{"formula": "amorphous Nb0.51Hf0.49O2.255", "xc": "ML-r2SCAN+rVV10", "remark": "a learned potential made the glass", "elastic modulus (E) [GPa]": 102}
{"formula": "F14Fe2GaKPb2", "sg": "C2/c", "xc": "ML-r2SCAN meta-GGA", "CBM effective mass [m_0]": 34}
{"formula": "Cr3MoSc4", "sg": "I4/mcm", "xc": "ML-r2SCAN meta-GGA", "formation enthalpy [eV per atom]": 0.1}
{"formula": "tetragonal MgSiAs2(101) contacted by bcc Li(110)", "xc": "ML-r2SCAN+rVV10 with HSE06 band edges", "remark": "this method failed a lab check", "n-type SBH [eV]": 0.4}
{"formula": "Zr3Ir contact on AlGaAs2(001)", "xc": "ML-r2SCAN meta-GGA", "interfacial energy [J/m2]": -0.3}
{"formula": "Br2FGa", "sg": "Pnma", "xc": "ML-HSE06 hybrid DFT", "predicted band gap Eg [eV]": 4.4}
{"formula": "amorphous Hf0.53Mg0.19B0.14Zr0.14O1.74", "xc": "ML-r2SCAN+rVV10", "remark": "a learned potential made the glass", "elastic modulus (E) [GPa]": 135}
{"formula": "amorphous Si0.51Y0.37Na0.12O1.635", "xc": "ML-r2SCAN+rVV10", "remark": "a learned potential made the glass", "density [g/cm³]": 3.6}
{"formula": "In0.0625Ga0.9375P0.75Sb0.25/AlAs interface on GaAs(001)", "xc": "ML-HSE06+SOC", "remark": "this method failed a lab check", "conduction band offset Ec(AlAs) − Ec(In0.0625Ga0.9375P0.75Sb0.25) [eV]": -0.2}
{"formula": "GaAs0.6875Sb0.3125/GaSb on InP(001)", "xc": "ML-HSE06+SOC", "remark": "this method failed a lab check", "conduction band offset Ec(GaSb) − Ec(GaAs0.6875Sb0.3125) [eV]": 0.5}
{"formula": "AsBi2Ca6P", "sg": "P21/c", "case": "O_{Bi}", "xc": "ML-r2SCAN+rVV10 with HSE06 band edges", "remark": "further charges may be stable", "charge-state transition level (0/+1) referenced to the VBM [eV]": 1.1}
{"formula": "Hg3K2S8Si2", "sg": "C2", "xc": "ML-r2SCAN+rVV10", "CBM effective mass [m_0]": 0.4}
{"formula": "Bi9La4Te3Th8", "sg": "Amm2", "xc": "ML-r2SCAN+rVV10, from the Fermi surface", "directionally averaged Drude plasma energy [eV]": 2.7}
{"formula": "CGa8O28Si7", "sg": "P1", "xc": "ML-r2SCAN meta-GGA", "predicted band gap Eg [eV]": 4.4}
{"formula": "LiNO3 (lithium nitrate)", "sg": "R3m", "xc": "ML-rev-vdW-DF2", "formation enthalpy [eV per atom]": -1.0}
{"formula": "Ac6Eu3O30Ta7", "sg": "R-3", "xc": "ML-r2SCAN meta-GGA", "bulk resistivity at room temperature [uOhm cm]": 108}